Rough figures, taken from calculations and perturbed at random.

At the approximate HSE06 hybrid DFT level, the binding energy (positive if they attract) (between neutral defects) for the vacancy–aluminum complex (VZn–AlZn) in wurtzite ZnO (P63mc) is 3.1 eV.
The approximate r2SCAN meta-GGA data give the migration barrier (in all three dimensions) for carbon hopping between interstitial positions in SiO2 (P3221, α-quartz, charge state 0) (remark: The r2SCAN search in 72 sites also met a path whose top is at only about 2.5 eV; The lowest form's or the saddle's largest moves, in the smaller cell and then in HSE06, add up to over 0.8 Å, so HSE06's value is less sure) as 4.02 eV.
In this work, the binding energy (positive if they attract) (between neutral defects) for the zinc–indium complex (ZnSi–InSi) in diamond cubic Si (Fd-3m) at the approximate HSE06 hybrid DFT level is 1.09 eV.
Question: For F as an interstitial at the interface of Si0.75Ge0.25 on Si(110) (1.19×10¹⁴ per cm²) (remark: the alloy is an ordered stand-in), what is the segregation energy (from the interior of Si0.75Ge0.25) in approximate r2SCAN meta-GGA? Answer: about 0.00 eV.
The table lists the approximate r2SCAN (Ansatz, unrelaxed) shift of the electron barrier for the boron dopant replacing silicon at site 4 of atomic plane 3 (coordinated by 4 Si) at the interface between silicon and amorphous Ti0.33Si0.67, sample 4 as about 0.7 eV.
For a system consisting of the nitrogen–germanium complex (NO–GeZr) in monoclinic ZrO2 (P21/c), the approximate HSE06 hybrid DFT binding energy (positive if they attract) (Ge_Zr(0) + N_O(+4) → Ge_Zr–N_O(+4)) is 1.6 eV.
We report the approximate r2SCAN+rVV10 work of separation for Nb2B3(010) deposited on W2C(010) as about 4.52 J/m².
Approximate r2SCAN meta-GGA | a film of crystalline HfV on a-ZrO2, with 4.5 O/nm² at the interface (remark: a learned potential made the glass) | unrelaxed work of separation | about 3.2 J/m²
Q: What is the approximate HSE06 hybrid DFT metastable transition level above valence band (+1/0) for S on O's site next to S on O's site in monoclinic HfO2 (P21/c) (remark: a level of S_O–S_O may be missing)? A: 1.94 eV.
For a Σ3(112) grain boundary in Cu with O in hole 1 and O in hole 3, the segregation energy per defect expected from approximate r2SCAN (Ansatz, on a learned potential's structure, mesh ang: 32) is about -1.34 eV.
When the vacancy–silicon complex (VHf–SiHf) in monoclinic HfO2 (P21/c) (remark: the host may rearrange around Si_Hf–v_Hf(0); Si_Hf–v_Hf can rearrange into a lower defect; the host may rearrange around v_Hf(0)) is treated with approximate r2SCAN meta-GGA, the binding energy (positive if they attract) (Si_Hf(0) + v_Hf(0) → Si_Hf–v_Hf(0)) is about 1.2 eV.
The approximate PBE0 functional places the binding energy (positive if they attract) (F_O(+1) + Si_Ga(+1) → F_O–Si_Ga(+2)) for the silicon–fluorine complex (SiGa–FO) in InGaZnO4 (P2/m, alloy with ordered site occupancy) at 0.0 eV.
Entry for gold hopping between interstitial positions in Sc2O3 (Ia-3, bixbyite, charge state -1) (remark: In r2SCAN a form with the displaced host atom further from the guest, or the host further rearranged, lies up to 0.8 eV below the lowest compact form): approximate r2SCAN meta-GGA migration barrier (in all three dimensions) = 1.63 eV.
Question: For I41/a SrWO4(001) on P-4m2 AlInP2(001) [zincblende (100)], what is the conduction offset (film less substrate) in approximate r2SCAN+rVV10 with HSE06 band edges? Answer: 0.25 eV.
